Machine-learning estimates for possibly hypothetical materials (not calculations).

ML-r2SCAN+rVV10 with HSE06 band edges predicts that the wolframite-structured InTaO₄ (010)/K (110) interface has an electron barrier of 1.24 eV.
ML-r2SCAN+rVV10 with HSE06 band edges predicts that the Zr-terminated orthorhombic perovskite-structured CaZrO₃ (010)/Zn (0001) interface has an electron barrier of 2.07 eV.
ML-r2SCAN+rVV10 with HSE06 band edges gives the rock salt-structured NaCl (001)/Zn (0001) interface an electron barrier of 3.07 eV.
ML-r2SCAN+rVV10 with HSE06 band edges predicts that the scheelite-structured PbWO₄ (001)/W (110) interface has an electron barrier of 1.51 eV.
ML-r2SCAN+rVV10 with HSE06 band edges predicts that Fe(110) on CaF2(111) (fluorite structure) has an electron barrier of 3.43 eV.
ML-r2SCAN+rVV10 with HSE06 band edges gives the molybdite-structured MoO₃ (100)/CuPd (110) interface an electron barrier of 0.38 eV.
ML-r2SCAN+rVV10 with HSE06 band edges gives the rock salt-structured LiF (001)/Ru (0001) interface an electron barrier of 6.47 eV.
ML-r2SCAN+rVV10 with HSE06 band edges gives the calcite-structured CaCO₃ (10−14)/Nb (110) interface an electron barrier of 2.67 eV.